Approximate values: calculated results with some random noise added.

The approximate r2SCAN functional places the migration energy along [0 0 1] for the As–vacancy pair moving on the N sublattice in orthorhombic Si2N2O (charge state +1) (remark: The program warned of excitonic_instability at the lowest form or on the highest hop, so an electronic state may not be the lowest; At the highest saddle the closed shell isn't the lowest electronic state) at about 4.38 eV.
When Mo migration by the interstitial mechanism in CdTe (F-43m, zinc-blende, charge +1, unpaired electrons: 5) is treated with approximate r2SCAN, the migration barrier for 3D diffusion is 0.24 eV.
Evaluating the migration barrier for 3D diffusion for S migration by the vacancy mechanism in GaAs (F-43m, zinc-blende, on As's site, paired with a vacancy of As, charge +2) (remark: The guest and the vacancy have formal charges of one sign, so they may repel, and be kept together only by the definition) with approximate HSE06 gives 2.13 eV.
For migration of the Mg interstitial in bixbyite Sc2O3 (charge state +2) (remark: 1 of the search's elastic bands or relaxations gave no result, which could hide a lower path), the migration barrier for 3D diffusion expected from approximate HSE06 is 1.29 eV.
Evaluating the E_mig within the (0 0 1) plane for migration of the Ru interstitial in ordered zinc-blende InGaAs2 (charge state +1, unpaired electrons: 1) (remark: The search reached its limit of time before it had tried every likely hop, so a lower path is likelier than usual) with approximate r2SCAN gives 0.51 eV.
